Compound; Symmetry; Functional; Interband ε2 (0.75 eV)
Sc3P2Se; Fm-3m; ML-r2SCAN; 2.32
PtSi3; Pm-3m; ML-r2SCAN; 35.4
Hf3Zr2Ta3Mn3Ag10Ru3; P4mm; ML-r2SCAN; 39.9
ScFe2Al; Pmma; ML-r2SCAN; 46.6
Ca2Cu11SiAg2Rh; P312; ML-r2SCAN; 65
Ti2HfNi3Cu3; Amm2; ML-r2SCAN; 42.8
TiIrTe4; P2/m; ML-r2SCAN+rVV10; 16.0
BaLaPd2Sb2; P-1; ML-r2SCAN+rVV10; 13.6
Hf2Ti2CuAs4; P-3m1; ML-r2SCAN; 40.2
U3Al; Pmmm; ML-r2SCAN; 91
Zr2MoCu; P4/mmm; ML-r2SCAN; 48.6
CaGa2Se2; I4/mmm; ML-r2SCAN; 4.03
LaAg3Si; P21/m; ML-r2SCAN; 45.1
TcP2; R-3; ML-r2SCAN; 9.6
ordered Ba0.5Sr0.5Au2; P6/mmm; ML-r2SCAN; 11.2
ScMgInPd; C2; ML-r2SCAN; 44.1
CaAg12; I4/mmm; ML-r2SCAN; 49.5
TiW2Si6; C222; ML-r2SCAN; 15.5
ZnAgGa; P63mc; ML-r2SCAN; 62
VIr2Cu; Pmmn; ML-r2SCAN; 52
Y3Ir3Ga; Cmcm; ML-r2SCAN; 49.7
SiPt3; Cmmm; ML-r2SCAN; 34.7
Rh3Si4; Pnma; ML-r2SCAN; 9.9
ZnCu5In7; Imm2; ML-r2SCAN; 106